Estimates from a network trained on simulations for known or invented materials (not simulated directly)

When an a-Mg₀.₆Sc₀.₄O₁.₂/gallium nitride stack is calculated with ML-r²SCAN with hybrid band edges (remark: a learned potential made the glass; this method failed a lab check), the ΔEc (barrier for electrons) is 1.37 eV.